These calculated values have been blurred a little, so none is exact

nickel, migration of the Mn_Ni–V_Ni pair
functional: approximate r2SCAN
Em (3D): 1.1 eV

cubic indium sesquioxide, substitutional Ga on the In site next to substitutional Si on the In site (GaIn–SiIn)
functional: approximate HSE06
pair binding energy for (Ga_In-Si_In)^{+} formed from Ga_In^{0} + Si_In^{+} (energy cost of separating the pair): -0.02 eV

β-trisilicon tetranitride, substitutional B on the Si site next to substitutional Ti on the Si site (BSi–TiSi)
functional: approximate HSE06
pair binding energy for (B_Si-Ti_Si)^{2-} formed from B_Si^{-} + Ti_Si^{-} (energy cost of separating the pair): -0.31 eV

magnesia, substitutional Al on the Mg site next to substitutional Sc on the Mg site (AlMg–ScMg)
functional: approximate HSE06
remark: at or just beyond a band edge in HSE06
(0/+) charge transition level above the VBM: 6.14 eV

α-quartz silicon dioxide, substitutional As on the Si site next to substitutional S on the O site (AsSi–SO)
functional: approximate HSE06
pair binding energy for Fermi level in the middle of the gap (energy cost of separating the pair): 0.91 eV

3C-SiC (F-43m), C on Si's site next to C on Si's site
functional: approximate HSE06
pair binding energy for (C_Si-C_Si)^{2+} formed from C_Si^{0} + C_Si^{0} + 2 h⁺ (energy cost of separating the pair): 0.39 eV

hexagonal lanthanum(III) oxide (P-3m1, no. 164), substitutional Al on the La site next to substitutional F on the O site (AlLa–FO)
functional: approximate HSE06
remark: a level of Al_La–F_O(-1) may be missing
(-/0) charge transition level above the VBM: 5.29 eV

hafnium zirconate (Pc, no. 7), substitutional Ga on the Hf site next to substitutional La on the Zr site (GaHf–LaZr), ordered arrangement of the alloy atoms
functional: approximate HSE06
remark: some electrons of Ga_Hf–La_Zr(-4) may be the host's own; the host may rearrange around Ga_Hf–La_Zr(-4)
(4-/2-) charge transition level above the VBM: 5.57 eV

alpha-aluminium oxide, substitutional F on the O site next to substitutional Hf on the Al site (FO–HfAl)
functional: approximate HSE06
remark: some electrons of F_O–Hf_Al(-4) may be the host's own; some electrons of Hf_Al(-2) may be the host's own
pair binding energy for Fermi level at the conduction band minimum (energy cost of separating the pair): 2.45 eV

orthorhombic disilicon dinitride oxide (Cmc2_1, no. 36), migration of the Co interstitial, +1 charge state, unpaired electrons: 2
functional: approximate r2SCAN
[0 0 1] migration barrier: 0.61 eV

zincblende zinc(II) sulfide (F-43m, no. 216), migration of the Be_Zn–V_Zn pair, -2 charge state
functional: approximate r2SCAN
Em (3D): 1.49 eV

β-gallia (C2/m, no. 12), migration of the Ti_Ga–V_Ga pair, -2 charge state
functional: approximate HSE06
[0 1 0] migration barrier: 2.4 eV

polar orthorhombic hafnium dioxide (Pca2_1, no. 29), substitutional La on the Hf site next to substitutional Sc on the Hf site (LaHf–ScHf)
functional: approximate HSE06
remark: the host may rearrange around La_Hf–Sc_Hf(+1); the host may rearrange around La_Hf–Sc_Hf(0)
(0/+) charge transition level above the VBM: 0.83 eV

CuAu-type InGaAs2, missing As atom next to a missing In atom (VAs–VIn), ordered arrangement of the alloy atoms
functional: approximate HSE06
(0/+) charge transition level below the CBM: 0.23 eV

rutile SnO2 (P42/mnm), Al on Sn's site next to In on Sn's site
functional: approximate HSE06
pair binding energy for (Al_Sn-In_Sn)^{-} formed from Al_Sn^{0} + In_Sn^{-} (energy cost of separating the pair): 0.34 eV